Estimated by a model fitted to DFT

1. β-Si3N4 (P63/m), vacancy of Si next to interstitial K: surrogate HSE06 binding energy (positive if they attract) (v_Si(-1) + K_i(+1) → v_Si–K_i(0)) 2.61 eV
2. wurtzite AlN (P63mc), As on N's site next to interstitial Ni: estimated HSE06 binding energy (positive if they attract) (As_N(+1) + Ni_i(+1) → As_N–Ni_i(+2)) 0.67 eV
3. 4H-SiC, substitutional Cl impurity at the C site adjacent to a substitutional Sc impurity at the Si site: estimated HSE06 binding energy (positive if they attract) (Cl_C(+2) + Sc_Si(-1) → Cl_C–Sc_Si(+1)) 1.81 eV
4. ferroelectric orthorhombic HfO$_{2}$, substitutional Al impurity at the Hf site adjacent to interstitial O: ML-predicted HSE06 binding energy (positive if they attract) (Al_Hf(-1) + O_i(0) → Al_Hf–O_i(-1)) 0.65 eV
5. β-Ga$_{2}$O$_{3}$ (C2/m, monoclinic), substitutional Si impurity at the Ga site adjacent to a substitutional Sr impurity at the Ga site: estimated HSE06 binding energy (positive if they attract) (Si_Ga(+1) + Sr_Ga(-1) → Si_Ga–Sr_Ga(0)) 0.56 eV
6. hexagonal La$_{2}$O$_{3}$, substitutional N impurity at the O site adjacent to a substitutional P impurity at the La site: estimated HSE06 binding energy (positive if they attract) (N_O(-1) + P_La(0) → N_O–P_La(-1)) 0.85 eV